Learned estimates of DFT results for possibly hypothetical materials (not first-principles results).

We ran ML-r²SCAN on the (21-31) CaPtO3 surface [R-3] and found that its ionization potential is 4.8 eV. When the (1-12) surface of SrYCaTaO6 [P-1] is calculated with ML-r²SCAN, the ionization potential is 5.7 eV. When the (10-14) Tl2Ca2Te3 surface [R-3m] is calculated with ML-r²SCAN+rVV10, the ionization potential is 4.2 eV. We ran ML-r²SCAN+rVV10 on the (100) SnTe surface [Pnma] and found that its ionization potential is 4.4 eV. When the (001) Ba2CaMoO6 surface [P2_1/c] is calculated with ML-r²SCAN, the ionization potential is 4.4 eV. We ran ML-r²SCAN on the (10-11) CaPa2CS4 surface [R-3m] and found that its ionization potential is 5.2 eV. When the (100) ScFeO3 surface [Pnma] is calculated with ML-r²SCAN, the ionization potential is 5.9 eV. We ran ML-r²SCAN on the (0001) KBiO2 surface [R-3m] and found that its ionization potential is 1.8 eV.